Predictions of a model fitted to DFT (not simulated directly).

With ML-DFT-r2SCAN, we obtain for Ba20Cl2I3N6P4 (Pm) a formation energy from the elements of -1.22 eV atom⁻¹.